None of the values below was calculated or measured; each is a machine-learned estimate of what the named method would yield. Some random noise has been added.

With exchange and correlation described by estimated HSE06, the binding energy of the complex (neutral defects, energy released on pairing) for Ca on Si's site next to Cr on Si's site in diamond cubic Si (Fd-3m) is about 2.4 eV.
Going by estimated HSE06, the total cluster binding energy for a vacancy with one P and one Si on neighbouring lattice sites in diamond-cubic germanium (remark: all defects neutral) should be 1.2 eV.
Estimated HSE06 predicts the binding energy (neutral defects, positive means attraction) for the Cr-Se pair (Cr_i–Se_Ge) in zinc-blende SiGe (ordered alloy) to be 0.72 eV.
Density functional theory with estimated HSE06 puts the capture energy (drop in energy on adding one neutral interstitial to the neutral cluster) for an extra lithium atom between lattice sites added to a monovacancy with one As substituted in its first shell in α-germanium at 1.5 eV.
For a single boron interstitial held at a complex of one vacancy and one Ge on adjoining lattice sites in diamond cubic Si (Fd-3m) (remark: all defects neutral), the interstitial-to-cluster binding energy at the estimated HSE06 level of theory is 7.29 eV.
The entry for Pt on the Ge site next to a Ni interstitial in zinc-blende Si<sub>0.5</sub>Ge<sub>0.5</sub> (atomically ordered alloy) records the estimated HSE06 binding energy (> 0 is attractive) for neutral pair from neutral constituents as 1.7 eV.
